Estimates for ideal, clean interfaces

At the estimated r2SCAN+rVV10 level, Nb2Se (100) [C2/m] deposited on ZnV2O6 (001) [C2/m] (remark: this method failed a lab check: work of separation) shows a work of separation of 1.55 J/m².
At the estimated r2SCAN+rVV10 level, K2S (110) [Fm-3m] deposited on CaF2 (110) [Fm-3m] shows a work of separation of 0.83 J/m².
According to estimated r2SCAN+rVV10, RbTbSe2 (0001) [R-3m] deposited on SrGa4O7 (110) [C2/c] has a work of separation of 0.47 J/m².
According to estimated r2SCAN+rVV10, TeO2 (101) [P4_12_12] deposited on CuNbO3 (110) [C2/m] has a work of separation of 0.66 J/m².